Within ML-r2SCAN meta-GGA, FeYN2 [Pnma] is found to have an E_coh of 5.64 eV per atom. Ba2ScAg3Sb4 [P-4m2] was studied in ML-r2SCAN+rVV10, where its N(E_F) equals 0.302 per eV per atom. Ba2Pd4Sb3Sn [P-4m2] was studied in ML-r2SCAN meta-GGA, where its mean acoustic wave velocity equals 2.02 km s⁻¹. CsVZn7Cr7P7O37 [P-1] was studied in ML-r2SCAN+U shifted to the HSE06 gap, where its refractive-index anisotropy at 589 nm equals 0.050. Within ML-r2SCAN meta-GGA, Zr2Ni2Zn [P4/mbm] is found to have a mean acoustic wave velocity of 2.90 km s⁻¹. Within ML-r2SCAN meta-GGA, Zn2GaSbO6 [R3] is found to have a highest thickness coupling coefficient k_t² of 0.89 %. Sc6V8As4O39 [P-1] (300 K) was studied in ML-r2SCAN meta-GGA, where its tunnelling contribution as a percentage of thermal conductivity equals 24.3. Sr2AlCu3Pt2Au2 [R-3m] was studied in ML-r2SCAN meta-GGA (remark: probably metallic, and in good metals electrons carry most of the heat), where its κ_min equals 0.542 W/(m K). Within ML-r2SCAN meta-GGA, Sr3Ga2SbSi [Imm2] is found to have an imaginary dielectric function ε_2 (interband only) at 3 eV of 13.1. LaCr9Sn2TeS2 [P-6m2] was studied in ML-r2SCAN meta-GGA, where its visible light transmittance of a 10 nm film equals 26.8 %. CuZnMgO4 [Imma] was studied in ML-r2SCAN meta-GGA, where its mean-field ordering temperature equals 87 K. In0.25Ga0.75As0.1875Sb0.8125/InxAl1−xAs (x = 0.9375) on a (001) InAs substrate was studied in ML-HSE06 with spin–orbit coupling, where its estimated band gap E_g of In0.25Ga0.75As0.1875Sb0.8125 equals 0.336 eV. Within ML-r2SCAN meta-GGA, La3Ni8Zn [R3m] is found to have a solar absorptance of an opaque sample of 41.8 %. Ba3CoO4 [I4/mmm] was studied in ML-r2SCAN meta-GGA, where its wavenumber ν̃ of the most intense IR line equals 222 1/cm. Hf5Zn6In4Sn5 [P2/m] was studied in ML-r2SCAN meta-GGA, where its E_coh equals 3.49 eV per atom. Sn2Mo2Se3S3F2 [P1] was studied in ML-r2SCAN+rVV10 and HSE06, where its ionic dielectric constant ε_ion equals 3.25.